Approximate values from a learned model (not calculations)

With ML-r²SCAN+rVV10 with HSE06 band edges, we obtain for the BaZnO₂ (10-10) (P3₁21)/InF₃ (01-12) (R-3c) heterojunction a band offset VBM(BaZnO₂) − VBM(InF₃) of 4.04 eV.
With ML-r²SCAN+rVV10 with HSE06 band edges, we obtain for the ScAlN₂ (010) (Pmc2₁) [wurtzite (10-10)]/BeO (11-20) (P6₃mc) heterojunction a band offset VBM(ScAlN₂) − VBM(BeO) of 2.79 eV.
Calculations on Cmc21 Cs2Se3(010) on I41/amd YPO4(100) with ML-r²SCAN+rVV10 with HSE06 band edges yield a band offset VBM(Cs₂Se₃) − VBM(YPO₄) of 3.27 eV.
With ML-r²SCAN+rVV10 with HSE06 band edges, we obtain for Fm-3m Ar(100) on P42/mnm MgTa2O6(101) a band offset VBM(Ar) − VBM(MgTa₂O₆) of -3.30 eV.
With ML-r²SCAN+rVV10 with HSE06 band edges, we obtain for the SrH₂ (100) (Pnma)/ZnSnSb₂ (110) (I-42d) heterojunction a band offset VBM(SrH₂) − VBM(ZnSnSb₂) of -2.17 eV.
Calculations on the SrN₂O₆ (100) (Pa-3)/SnSe (010) (Cmcm) heterojunction with ML-r²SCAN+rVV10 with HSE06 band edges yield a band offset VBM(SrN₂O₆) − VBM(SnSe) of -5.12 eV.
Calculations on F-43m ZnS(110) on I-42m Cu2ZnGeS4(001) with ML-r²SCAN+rVV10 with HSE06 band edges yield a band offset VBM(ZnS) − VBM(Cu₂ZnGeS₄) of -1.76 eV.
With ML-r²SCAN+rVV10 with HSE06 band edges, we obtain for the Ge₂Sb₂Te₅ (0001) (P-3m1)/Cu₂HgSiTe₄ (110) (I-42m) heterojunction a band offset VBM(Ge₂Sb₂Te₅) − VBM(Cu₂HgSiTe₄) of 0.09 eV.
Calculations on the Sb₂Te₃ (0001) (R-3m)/CaMg₂As₂ (0001) (P-3m1) heterojunction with ML-r²SCAN+rVV10 with HSE06 band edges yield a band offset VBM(Sb₂Te₃) − VBM(CaMg₂As₂) of -0.44 eV.
Calculations on the CoAl₂O₄ (100) (Fd-3m)/Mg₂V₂O₇ (001) (P-1) heterojunction with ML-r²SCAN+rVV10 with HSE06 band edges yield a band offset VBM(CoAl₂O₄) − VBM(Mg₂V₂O₇) of 1.41 eV.
Calculations on the Hf₂N₂S (0001) (P-3m1)/CaF₂ (110) (Fm-3m) heterojunction with ML-r²SCAN+rVV10 with HSE06 band edges yield a band offset VBM(Hf₂N₂S) − VBM(CaF₂) of 5.07 eV.
Calculations on the PbSe (100) (Fm-3m)/LaOCl (001) (P4/nmm) heterojunction with ML-r²SCAN+rVV10 with HSE06 band edges yield a band offset VBM(PbSe) − VBM(LaOCl) of 3.38 eV.
With ML-r²SCAN+rVV10 with HSE06 band edges, we obtain for P-3m1 SrZn2As2(0001) on P-3m1 SnSe2(0001) a band offset VBM(SrZn₂As₂) − VBM(SnSe₂) of 1.10 eV.
With ML-r²SCAN+rVV10 with HSE06 band edges, we obtain for the Lu₂SiO₅ (10-1) (C2/c)/GaAs (110) (F-43m) heterojunction a band offset VBM(Lu₂SiO₅) − VBM(GaAs) of -3.52 eV.
With ML-r²SCAN+rVV10 with HSE06 band edges, we obtain for the Cu₂CdSnTe₄ (001) (I-42m)/BaSnO₃ (110) (Pm-3m) heterojunction a band offset VBM(Cu₂CdSnTe₄) − VBM(BaSnO₃) of 2.72 eV.
With ML-r²SCAN+rVV10 with HSE06 band edges, we obtain for the HfGeO₄ (001) (I4₁/a)/Ag₂BaSnSe₄ (001) (I222) heterojunction a band offset VBM(HfGeO₄) − VBM(Ag₂BaSnSe₄) of -3.97 eV.
With ML-r²SCAN+rVV10 with HSE06 band edges, we obtain for the ZnS (110) (F-43m)/PrSF (001) (P4/nmm) heterojunction (remark: 4f levels left out) a band offset VBM(ZnS) − VBM(PrSF) of 0.54 eV.
With ML-r²SCAN+rVV10 with HSE06 band edges, we obtain for the CaSe (100) (Fm-3m)/BaZrO₃ (110) (Pm-3m) heterojunction a band offset VBM(CaSe) − VBM(BaZrO₃) of 2.30 eV.
Calculations on P-4m2 HgCdTe2(100) [zincblende (110)] on P63/mmc WSe2(0001), fit 2 with ML-r²SCAN+rVV10 with HSE06 band edges yield a band offset VBM(HgCdTe₂) − VBM(WSe₂) of -0.03 eV.
Calculations on Fm-3m PbS(100) on Pnnm FeP2(101) with ML-r²SCAN+rVV10 with HSE06 band edges yield a band offset VBM(PbS) − VBM(FeP₂) of 0.31 eV.
With ML-r²SCAN+rVV10 with HSE06 band edges, we obtain for the NaF (100) (Fm-3m)/Ba₃Nb₂O₈ (01-12) (R-3m) heterojunction a band offset VBM(NaF) − VBM(Ba₃Nb₂O₈) of -1.77 eV.
Calculations on the CaTiO₃ (001) (Pnma)/Te (10-10) (P3₁21) heterojunction, coincidence cell 2 with ML-r²SCAN+rVV10 with HSE06 band edges yield a band offset VBM(CaTiO₃) − VBM(Te) of -2.68 eV.
Calculations on the La₂Si₂O₇ (011) (P2₁/c)/Pb₂OClF (111) (Cmme) heterojunction with ML-r²SCAN+rVV10 with HSE06 band edges yield a band offset VBM(La₂Si₂O₇) − VBM(Pb₂OClF) of -0.55 eV.
Calculations on the HfSe₂ (0001) (P-3m1)/HfZrO₄ (101) (P-1) [baddeleyite (-101)] heterojunction, coincidence cell 3 with ML-r²SCAN+rVV10 with HSE06 band edges yield a band offset VBM(HfSe₂) − VBM(HfZrO₄) of 1.36 eV.
With ML-r²SCAN+rVV10 with HSE06 band edges, we obtain for the CdSe (100) (F-43m)/Cu₃NbSe₄ (100) (P-43m) heterojunction a band offset VBM(CdSe) − VBM(Cu₃NbSe₄) of 0.46 eV.
With ML-r²SCAN+rVV10 with HSE06 band edges, we obtain for the AlAs (111)A (F-43m)/CsPbBr₃ (100) (Pm-3m) heterojunction a band offset VBM(AlAs) − VBM(CsPbBr₃) of -0.17 eV.
Calculations on the KZnF₃ (100) (Pm-3m)/Zn₂SnO₄ (001) (Imma) [spinel (100)] heterojunction with ML-r²SCAN+rVV10 with HSE06 band edges yield a band offset VBM(KZnF₃) − VBM(Zn₂SnO₄) of -1.63 eV.
With ML-r²SCAN+rVV10 with HSE06 band edges, we obtain for the Ba₄Ta₂O₉ (0001) (P6₃/m)/CrSBr (001) (Pmmn) heterojunction a band offset VBM(Ba₄Ta₂O₉) − VBM(CrSBr) of 0.97 eV.
Calculations on the Cu₂O (110) (Pn-3m)/SiO₂ (101) (P4₁2₁2) heterojunction, coincidence cell 2 with ML-r²SCAN+rVV10 with HSE06 band edges yield a band offset VBM(Cu₂O) − VBM(SiO₂) of 3.63 eV.
With ML-r²SCAN+rVV10 with HSE06 band edges, we obtain for F-43m CdTe(110) on Fm-3m CaF2(110), fit 4 a band offset VBM(CdTe) − VBM(CaF₂) of 4.49 eV.
With ML-r²SCAN+rVV10 with HSE06 band edges, we obtain for the BaZnF₄ (110) (Cmc2₁)/TaON (100) (P2₁/c) heterojunction a band offset VBM(BaZnF₄) − VBM(TaON) of -2.05 eV.
Calculations on the MgTe₂O₅ (001) (Pbcn)/GaSb (110) (F-43m) heterojunction with ML-r²SCAN+rVV10 with HSE06 band edges yield a band offset VBM(MgTe₂O₅) − VBM(GaSb) of -1.31 eV.